Surrogate-model predictions

Compound	Symmetry	Case	Method	Migration barrier [eV]
iridium	-	vacancy-mediated tungsten diffusion on the iridium sublattice	estimated r2SCAN	2.56
monoclinic zirconium(IV) oxide	No. 14	vacancy-mediated silicon diffusion on the oxygen sublattice, neutral	estimated HSE06	2.65
InP	F-43m	W migration by the interstitial mechanism, zinc-blende, charge +6	ML-predicted r2SCAN	2.58
SiO2	P3221	I migration by the vacancy mechanism, α-quartz, on O's site, paired with a vacancy of O, charge +3	estimated HSE06	3.88
corundum aluminum(III) oxide	No. 167	vacancy-mediated phosphorus diffusion on the aluminum sublattice, -1 charge state	ML-HSE06	2.72
3C-carborundum	No. 216	vacancy-mediated fluorine diffusion on the carbon sublattice, +1 charge state	surrogate r2SCAN	4.33
rhombohedral lanthanum aluminium oxide	No. 167	interstitial nickel (Ni_i) diffusion, neutral	surrogate r2SCAN	1.22
diamond-cubic carbon	No. 227	vacancy-mediated chlorine diffusion on the carbon sublattice, -1 charge state	ML-HSE06	7.12